| compound | symmetry | functional | remark | result |
|---|---|---|---|---|
| Be2MnHfO6 | Fm-3m, #225 | ML-r2SCAN+U | - | average electron effective mass 1.21 m_0 |
| β-(In0.25Ga0.75)2O3/β-Al0.75In0.5Ga0.75O3 interface (substrate: β-Al0.5Ga1.5O3(010)) | - | an ML model of a dielectric-dependent hybrid+SOC | this method failed a lab check | Ev(first layer) - Ev(second layer) 0.00 eV |